Estimates for ideal, clean interfaces

With ML-estimated r2SCAN+rVV10, we obtain for a CrSi₂ (101̄0)/AgGaTe₂ (110) junction an interface separation energy of 1.7 J m⁻².
With ML-estimated r2SCAN+rVV10, we obtain for P-1 HfZrO4(101) [baddeleyite (-101)] on Fm-3m SrF2(110) an interface separation energy of 1.35 J m⁻².